Estimates for ideal, clean interfaces

## CaCrO4 (110) on TcP3 (100)
ML-estimated r2SCAN+rVV10 results
work of separation: 1.06 J/m²

## ThTe (100) on CuSe2 (101)
ML-estimated r2SCAN+rVV10 results
work of separation: 4.87 J/m²

## YB12 (111) on Tm (10-10)
ML-estimated r2SCAN+rVV10 results
work of separation: 4.59 J/m²

## Hf5Te4 (100) on Ni3C (10-14)
ML-estimated r2SCAN+rVV10 results
work of separation: 2.69 J/m²

## Ta2C (01−12)/K (110) interface
ML-estimated r2SCAN+rVV10 results
remark: this method has passed no lab check, and failed one on pairs that react
work of separation: 1.05 J/m²

## Co2MnGa (110) on α-W (110)
ML-estimated r2SCAN+rVV10 results
work of separation: 5.19 J/m²

## P-3m1 MgBe2N2(0001) on I4/mmm Bi2O2Se(103)
ML-estimated r2SCAN+rVV10 results
work of separation: 0.78 J/m²

## Ce(111) on YTaO4(−111) (M′-fergusonite structure)
ML-estimated r2SCAN+rVV10 results
remark: this method failed a lab check: a work of adhesion's change between two substrates
work of separation: 1.63 J/m²

## Zr3AlN (010) on Nb3B4 (001)
ML-estimated r2SCAN+rVV10 results
work of separation: 4.61 J/m²

## TiSi2 (111) [Fddd] on Ir3Si4 (100)
ML-estimated r2SCAN+rVV10 results
work of separation: 3.13 J/m²

## ScRh3 (110) on Pt3Si (11-1)
ML-estimated r2SCAN+rVV10 results
work of separation: 3.83 J/m²

## LiPb (11-20) on Pd (100)
ML-estimated r2SCAN+rVV10 results
work of separation: 2.92 J/m²